Estimated by a model fitted to DFT

- tetragonal MoO2(100)/cubic Co2MnGa(100) interface: estimated r2SCAN+rVV10 work of separation 2.6 J/m²
- tetragonal PdS(110)/monoclinic ZrS3(001) interface: estimated r2SCAN+rVV10 work of separation 0.2 J/m²